Pm-3m ScPt(110) on P4/nmm TmOI(001) was studied in ML-r2SCAN+rVV10 with HSE06 band edges (remark: this method failed a lab check; 4f levels left out), where its electron barrier equals 0.67 eV.
Within ML-r2SCAN+rVV10 with HSE06 band edges, hexagonal Ho(10-10) on cubic BP(111)B (remark: this method failed a lab check; 4f levels left out) is found to have an electron barrier of 0.86 eV.
Within ML-r2SCAN+rVV10 with HSE06 band edges, Fm-3m InTe(100) on Fm-3m Rb2PbCl6(110) (remark: this method failed a lab check) is found to have an electron barrier of -0.01 eV.
Pm-3m HfRu(110) on Fm-3m LiF(100) was studied in ML-r2SCAN+rVV10 with HSE06 band edges (remark: this method failed a lab check), where its electron barrier equals 4.90 eV.